Output of a DFT surrogate for possibly hypothetical materials

## germanium-arsenic-selenium glass (35 at.% Ge, 29 at.% As and 36 at.% Se)
ML-r²SCAN+D3 results
remark: a learned potential made the glass
formation energy per atom: -0.04 eV/atom

## amorphous Ta73Sb27 oxide
ML-r2SCAN results
remark: a learned potential made the glass
formation energy per atom: -2.60 eV/atom